ML estimates for possibly hypothetical materials (not first-principles results)

melt-quenched amorphous Ga₄₈Si₂₄Ti₂₀Sb₈; ML-DFT-HSE06 (remark: a learned potential made the glass); estimated gap without tail states 2.36 eV
amorphous Ge17Si2Se81; ML-r2SCAN+D3 (remark: a learned potential made the glass); estimated gap without tail states 1.76 eV